Neural-network predictions for materials that may not exist

ML-r²SCAN+rVV10 with HSE06 band edges predicts that F on S's site in NbS4 (C2/c) (remark: further charges may be stable) has an E(0/-) - E_VBM of 0.46 eV. ML-HSE06 + SOC gives Si0.6875Ge0.3125/Al0.75Ga0.25As0.875P0.125 on GaAs(110) (remark: this method failed a lab check) a band offset CBM(second layer) − CBM(first layer) of 0.37 eV. ML-r²SCAN predicts that the (111̄) GaGe₂NdO₇ surface (P2₁/c) (remark: 4f levels left out) has an ionisation energy of 7.07 eV. ML-HSE predicts that the point defect Vac_Zr in NiO₅Zr₂ (Cmcm) (remark: further charges may be stable) has an E(+/0) - E_VBM of 0.86 eV. ML-HSE06 + SOC predicts that the AlGaAs (Al content 37.5%)/Sn heterojunction grown on GaAs(001) (remark: this method failed a lab check) has a band offset VBM(first layer) − VBM(second layer) of -0.90 eV. ML-HSE06 + SOC predicts that In0.8125Al0.1875As/In0.875Al0.125As on InP(001) (remark: this method failed a lab check) has a band offset VBM(first layer) − VBM(second layer) of -0.05 eV. ML-r²SCAN with HSE06 band edges gives O on Se's site in BiRuSe (P21/c) (remark: further charges may be stable) an E(0/-) - E_VBM of 0.72 eV. ML-r²SCAN+rVV10 predicts that a-Si₀.₄₉Sc₀.₃₇Al₀.₁₄O₁.₇₅ (remark: a learned potential made the glass) has an E_form of -3.28 eV atom⁻¹.